Estimates for ideal, clean interfaces

crystal	method	remark	result
MgCO3(10−14) (calcite type)/Re(0001) interface	ML-predicted r2SCAN+rVV10	this method failed a lab check: a work of adhesion's change between two substrates	ideal work of separation (W_sep) 0.68 J/m^2
P4/nmm CuMnAs(001) on Pnma YCuS2(100)	ML-predicted r2SCAN+rVV10	this method failed a lab check: work of separation	separation work 1.22 J/m^2
CrB(010)/HfSi2(021)	ML-predicted r2SCAN+rVV10	-	separation work 4.18 J/m^2
Cmcm ScGe(111) on I4/m Ga2Te5(101)	ML-predicted r2SCAN+rVV10	this method failed a lab check: work of separation	separation work 1.02 J/m^2
LaB6(111)/InF3(01-12)	ML-predicted r2SCAN+rVV10	this method failed a lab check: work of separation	separation work 0.79 J/m^2
hexagonal NbN(10-10)/Ca2Ge(100)	ML-predicted r2SCAN+rVV10	this method failed a lab check: work of separation	separation work 1.35 J/m^2
β-Co(100)/RhSi(100)	ML-predicted r2SCAN+rVV10	-	separation work 3.71 J/m^2
WSi2(110)/InAs(111)A	ML-predicted r2SCAN+rVV10	this method failed a lab check: work of separation	separation work 1.68 J/m^2
Ti(10-10)/Co2FeSi(110)	ML-predicted r2SCAN+rVV10	-	separation work 4.85 J/m^2
Mo2N(100)/NbAs(103)	ML-predicted r2SCAN+rVV10	-	separation work 2.72 J/m^2
Hf5Ge3(0001)/Nb4AlC3(0001)	ML-predicted r2SCAN+rVV10	-	separation work 4.09 J/m^2
ErMg(100)/InS(100)	ML-predicted r2SCAN+rVV10	this method failed a lab check: work of separation	separation work 3.17 J/m^2
Ti3Ge(110)/Nb3Au(110)	ML-predicted r2SCAN+rVV10	-	separation work 3.92 J/m^2
Fm-3m RbCl(110) on F-43m BeTe(110)	ML-predicted r2SCAN+rVV10	-	separation work 0.19 J/m^2
P-3m1 PtTe2(0001) on Fm-3m Be2C(111)	ML-predicted r2SCAN+rVV10	this method failed a lab check: work of separation	separation work 0.47 J/m^2
Pt2B(0001)/LuMg(100)	ML-predicted r2SCAN+rVV10	-	separation work 4.54 J/m^2
Ga(010) on Zr-ended Zr2SnC(0001) (211 MAX structure)	ML-predicted r2SCAN+rVV10	this method has passed no lab check, and failed one on pairs that react	ideal work of separation (W_sep) 3.56 J/m^2
In2O3(11−20) (corundum structure)/Cu(001) interface	ML-predicted r2SCAN+rVV10	this method failed a lab check: a work of adhesion's change between two substrates	ideal work of separation (W_sep) 1.68 J/m^2
Pm-3m Ti3AlN(111) on Fm-3m Cu(111)	ML-predicted r2SCAN+rVV10	-	separation work 3.67 J/m^2
Ge3N4(10-10)/cubic GeTe(110)	ML-predicted r2SCAN+rVV10	-	separation work 1.76 J/m^2
I4/mmm MoSi2(101) on R-3m AgScO2(0001)	ML-predicted r2SCAN+rVV10	this method failed a lab check: work of separation	separation work 2.11 J/m^2
LiAlSi(100)/LaOF(001)	ML-predicted r2SCAN+rVV10	-	separation work 1.82 J/m^2
SrMoO3(110) (cubic perovskite type)/Cd(0001) interface	ML-predicted r2SCAN+rVV10	this method has passed no lab check, and failed one on pairs that react	ideal work of separation (W_sep) 0.79 J/m^2
Cu3Au(100)/ThOTe(001)	ML-predicted r2SCAN+rVV10	this method failed a lab check: work of separation	separation work 1.11 J/m^2
YSb(100)/cubic CuI(110)	ML-predicted r2SCAN+rVV10	this method failed a lab check: work of separation	separation work 0.42 J/m^2
TiIr3(111)/LaZn(110)	ML-predicted r2SCAN+rVV10	-	separation work 3.53 J/m^2
Cu2SnTe3(121)/Hf5Te4(100)	ML-predicted r2SCAN+rVV10	-	separation work 1.07 J/m^2
P63/mmc Ti(0001) on Pbcn Mo2C(010)	ML-predicted r2SCAN+rVV10	-	separation work 5.32 J/m^2
CoCr2O4(100)/cubic GeTe(100)	ML-predicted r2SCAN+rVV10	-	separation work 1.3 J/m^2
ZrS(001)/Cu2CdGeSe4(001)	ML-predicted r2SCAN+rVV10	this method failed a lab check: work of separation	separation work 0.44 J/m^2
cubic La(110)/monoclinic MoTe2(001)	ML-predicted r2SCAN+rVV10	-	separation work 1.63 J/m^2
ZrB2(10-11)/HfSiS(001)	ML-predicted r2SCAN+rVV10	-	separation work 0.96 J/m^2